Machine-learning estimates, not calculations

cubic SrPd$_2$ (111)/monoclinic MoO$_2$ (10-1) junction
functional: ML-r2SCAN+rVV10
work of separation: 1.9 J/m²

tetragonal Hf$_5$Te$_4$ (110)/hexagonal CdS (10-10) junction
functional: ML-r2SCAN+rVV10
remark: this method failed a lab check: work of separation
work of separation: 0.74 J/m²

orthorhombic NaAlF$_4$ (010)/orthorhombic ZnGeN$_2$ (100) junction
functional: ML-r2SCAN+rVV10
work of separation: 0.5 J/m²

body-centered cubic K (110)/cubic LiZn (110) junction
functional: ML-r2SCAN+rVV10
work of separation: 0.73 J/m²

Fd-3m C(110) on I4/mmm Sr4As2O(001)
functional: ML-r2SCAN+rVV10
work of separation: 1.21 J/m²

cubic InP (110)/B3 AlSb (110) junction
functional: ML-r2SCAN+rVV10
work of separation: 1.63 J/m²

Pm-3n V3Ge(100) on Cmcm NiB(010)
functional: ML-r2SCAN+rVV10
work of separation: 4.07 J/m²

α-Ga (001)/L12 ScRh$_3$ (110) junction
functional: ML-r2SCAN+rVV10
work of separation: 4.12 J/m²